interface between copper(001) and FeB-type titanium monosilicide (210); ML-r2SCAN+rVV10 (remark: this method failed a lab check); interfacial work of separation 3.04 J/m2
Cs₂Cd₂Se₃ in C2/m; ML-r2SCAN+rVV10; mh* 1.03 m_0
nickel disilicide (110)/single-layer titanium trisulfide; ML-r2SCAN+rVV10; Wad (unrelaxed) 0.56 J/m2
Rb3BiCd2O6 in C2/m, (001) surface; ML-DFT (r2SCAN); ionization potential (IP) 1.88 eV
YAu₂B₂ in I4/mmm; ML-DFT (r2SCAN); resistivity ρ at 300 K 18.1 uOhm cm
PrCrTeO6 in P-31c; ML-r2SCAN+U; mh* 7.7 m_0
orthorhombic copper monotelluride (001) on an orthorhombic yttrium orthoferrite (110) substrate; ML-r2SCAN+rVV10 (remark: this method failed a lab check); interfacial work of separation 0.35 J/m2
glassy Co₈₄B₁₀Ti₆; ML-DFT (r2SCAN) (remark: a learned potential made the glass; the modulus is about 15% above a fully relaxed glass's); E 161 GPa